Predictions of a model fitted to DFT for known or invented materials

Within ML-r2SCAN meta-GGA, BaF2 (Fm-3m) is found to have an ε(0) of 7.1.
Within ML-r2SCAN meta-GGA, KSnIO6 (P6_322) is found to have an ε(0) of 6.49.
Within ML-r²SCAN and r²SCAN+rVV10, Cs2AgPdCl5 (P4/mmm) is found to have an ε(0) of 8.0.
K5Tl3O (Cmcm) was studied in ML-r²SCAN0, where its ε(0) equals 15.7.
Within ML-r²SCAN and r²SCAN+rVV10, Ba3Zr3Po9Bi2S4 (P2_1/c) is found to have an ε(0) of 28.9.
KNbO3 (C2/m) was studied in ML-r2SCAN meta-GGA, where its ε(0) equals 17.1.
Na4GdBi3O8 (Cc) was studied in ML-r2SCAN meta-GGA, where its ε(0) equals 23.6.
Mo3Se2S4 (R3m) was studied in ML-r²SCAN and r²SCAN+rVV10, where its ε(0) equals 12.2.
Within ML-r²SCAN+U, orthorhombic perovskite GdCoO3 is found to have an ε(0) of 17.4.
SrCrO4 (I4_1/amd) was studied in ML-r²SCAN+U, where its ε(0) equals 7.4.
LaAsO4 (I4_1/amd) was studied in ML-HSE06 hybrid DFT, where its ε(0) equals 10.3.
Within ML-r2SCAN meta-GGA, TiTeO4 (P2_1/c) is found to have an ε(0) of 56.1.
LiSr2BiSe (P63/mmc) was studied in ML-r2SCAN meta-GGA, where its ε(0) equals 15.2.
Within ML-r²SCAN and r²SCAN+rVV10, BH16C5N13 (P1) is found to have an ε(0) of 3.97.
Within ML-r²SCAN+rVV10, Sr9Sc4Cd3P12 (R3m) is found to have an ε(0) of 16.8.
Na2Ga2S3 (C2/m) was studied in ML-r²SCAN and r²SCAN+rVV10, where its ε(0) equals 9.8.